Calculated results with some random noise added

At the approximate HSE06 level, Ba on Hf's site next to a vacancy of O in monoclinic HfO2 (P21/c) shows an association energy (> 0 is attractive) for (Ba_Hf-V_O) (q = 0) from Ba_Hf (q = -2) + V_O (q = +2) of 2.53 eV.